Estimated by a model fitted to DFT

hexagonal MgB2 (10-11) on a cubic GaN (100) substrate by ML-r2SCAN+rVV10 (remark: this method failed a lab check: work of separation) → work of interfacial separation 3.96 J/m^2
cubic SrMg (100) on a hexagonal Tb (10-10) substrate by ML-r2SCAN+rVV10 → work of interfacial separation 1.83 J/m^2
Pb(001) on NaCl(001) (rock salt structure) by ML-r2SCAN+rVV10 (remark: this method failed a lab check: a work of adhesion's change between two substrates) → work of separation (WoS) 0.23 J/m^2
trigonal TiSe2 (0001) on an orthorhombic CoGe2 (110) substrate by ML-r2SCAN+rVV10 → work of interfacial separation 1.04 J/m^2